# Surrogate-model predictions for known or invented materials

Calculations on a-IGTO (In:Sn:Ga = 82:10:8) with ML-r2SCAN meta-GGA (remark: a learned potential made the glass) yield a static dielectric constant of 15.8.
With ML-r2SCAN meta-GGA, we obtain for amorphous In45Sn39Zn16 oxide (remark: a learned potential made the glass) a static dielectric constant of 15.5.
With ML-r2SCAN meta-GGA, we obtain for a-Ga-Sn-Zn-O (cation ratio Ga:Sn:Zn = 35:34:31) (remark: a learned potential made the glass) a static dielectric constant of 13.5.
With ML-r2SCAN meta-GGA, we obtain for a-Si34.1Al2.2O48.5N15.3 (remark: a learned potential made the glass) a static dielectric constant of 5.00.
Calculations on a-Al-Pb-Zr-Y-O (cation ratio Al:Pb:Zr:Y = 79:8:7:6) with ML-r2SCAN meta-GGA (remark: a learned potential made the glass) yield a static dielectric constant of 11.0.
Calculations on amorphous Nb61Sb21Ti18 oxide with ML-r2SCAN meta-GGA (remark: a learned potential made the glass) yield a static dielectric constant of 22.3.
With ML-r2SCAN meta-GGA, we obtain for amorphous In42Sn38Si20 oxide (remark: a learned potential made the glass) a static dielectric constant of 13.0.
With ML-r2SCAN meta-GGA, we obtain for amorphous Ta56Hf23Ti21 oxide (remark: a learned potential made the glass) a static dielectric constant of 20.0.
Calculations on a-Si27.1Mg12.2O49.8N10.9 with ML-r2SCAN meta-GGA (remark: a learned potential made the glass) yield a static dielectric constant of 6.71.
With ML-r2SCAN meta-GGA, we obtain for a-Ga-In-Si-O (cation ratio Ga:In:Si = 83:11:6) (remark: a learned potential made the glass) a static dielectric constant of 11.2.
Calculations on amorphous Si65La26Sr9 oxide with ML-r2SCAN meta-GGA (remark: a learned potential made the glass) yield a static dielectric constant of 9.6.
Calculations on amorphous B51Si26Ge15P8 oxide with ML-r2SCAN meta-GGA (remark: a learned potential made the glass) yield a static dielectric constant of 4.01.
With ML-r2SCAN meta-GGA, we obtain for amorphous Mo45In41Si14 oxide (remark: a learned potential made the glass) a static dielectric constant of 12.3.
With ML-r2SCAN meta-GGA, we obtain for amorphous Ti60Hf30La10 oxide (remark: a learned potential made the glass) a static dielectric constant of 25.7.
Calculations on a-Nb-Si-Bi-O (cation ratio Nb:Si:Bi = 59:21:20) with ML-r2SCAN meta-GGA (remark: a learned potential made the glass) yield a static dielectric constant of 18.5.
With ML-r2SCAN meta-GGA, we obtain for amorphous B92Ba8 oxynitride with 34% N (remark: a learned potential made the glass) a static dielectric constant of 5.34.